crystal, symmetry, case, theory, VBM depth below vacuum [eV]
NiSiN2(100) surface, "Pna2_1, No. 33", from the bulk band edges, ML-r2SCAN meta-GGA, 5.35